ML estimates for materials that may not exist (not simulated directly).

According to ML-HSE06, YSb (Pm-3m) has an estimated band gap of 0.0 eV.

At the ML-r2SCAN level, Li7AmO6 (R3) shows an energy of formation of -2.2 eV/atom.

According to ML-r2SCAN, Cs4UO2(CO3)3 (C2/c) has an estimated band gap of 2.4 eV.

At the ML-r2SCAN+rVV10 level, cubic LaSn3(100) deposited on rock-salt LiF(100) (remark: this method failed a lab check) shows a work of separation of 0.3 J/m².

At the ML-r2SCAN+rVV10 with HSE06 band edges level, single-layer PtTe2 on a Sc(10-10) electrode (remark: this method failed a lab check) shows an electron barrier of 1.3 eV.

According to ML-r2SCAN, the (001) surface of VLa4 (I4/mmm) has a work function of 2.7 eV.

At the ML-r2SCAN level, CaCu3O(TaO4)3 (P2_1/m) shows an estimated band gap of 0.4 eV.

According to ML-r2SCAN+rVV10, hexagonal CuScO2(11-20) deposited on cubic LiCl(100) (remark: this method failed a lab check) has a work of separation of 0.7 J/m².

At the ML-r2SCAN+rVV10 with HSE06 band edges level, cubic LiCl(100) grown on rock-salt KF(100), fit 2 shows a valence offset (film less substrate) of 1.3 eV.

According to ML-r2SCAN+U, Cs2MnSiO4 (Cmc21) has a mean electron mass of 0.4 m_e.

According to an ML model of a dielectric-dependent hybrid + spin-orbit coupling, a β-Al1.25In0.5Ga0.25O3/β-Al0.5In0.25Ga1.25O3 heterostructure, (010) orientation, at the in-plane lattice constant of β-Al1.25Ga0.75O3 (remark: this method failed a lab check) has an electron barrier from the first layer into the second of -0.1 eV.

According to an ML model of the study of adsorption in HSE06+D4 (starting from r2SCAN's structures), the (110) facet of HfSi2O6 (C2/c) has an adsorption energy of H by HSE06+D4 of 1.5 eV.

At the ML-r2SCAN level, a Ti3AlC2 contact on AlGaN2(000-1) shows an interface energy of -2.4 J/m².

At the ML-HSE06 level, Cs6PtGa4S10 (C2/m) shows an estimated band gap of 3.2 eV.

At the ML-r2SCAN level, a Pt3Sn contact on InGaAs2(001) shows an interface energy of 0.4 J/m².

According to ML-r2SCAN, PdTe2 on BAs(001) has an interface energy of 0.6 J/m².